Estimates only: a machine-learned model predicted what each named method would give, and no value below is a calculation or measurement. Some random noise has been added.

Within ML-predicted hybrid DFT (HSE06), the complex binding energy for neutral defects (> 0 is attractive) for the Ta-H pair (Ta_Ge–H_i) in α-quartz GeO2 comes to 1.5 eV.
According to ML-predicted hybrid DFT (HSE06), the association energy for neutral defects (isolated defects minus complex) for Ag in an interstitial position paired with Ag in an interstitial position (Ag<sub>i</sub>–Ag<sub>i</sub>) in silicon equals 0.8 eV.
Q: What is the ML-predicted r2SCAN+rVV10 work of adhesion (energy per area to part the interface into relaxed surfaces, leaving the impurity where the energy is lower) for Fe2P-structured Pd<sub>2</sub>Si(11-21) covered first with a sheet density of 9.4e14 S atoms per cm² and then with Ir(111) (remark: this method has passed no lab check, and failed one on pairs that react)? A: 1.2 J m⁻².
The ML-predicted DFT (r2SCAN) data give the relaxed separation energy per unit area for TiN(001) in contact with MnP-structured PtSi(011) across an interface containing H at a dose of 3.4e14 cm^-2 (remark: not checked against measurements) as about 0.8 J m⁻².
The ML-predicted hybrid DFT (HSE06) binding energy (positive if they attract) (between neutral defects) for a C_{W}-Au_{W} pair in 2H-tungsten disulfide is 0.90 eV.
For the (Au_i + Ba_Ge) complex in α-Ge, the ML-predicted hybrid DFT (HSE06) binding energy (positive if they attract) (between neutral defects) is about 2.2 eV.
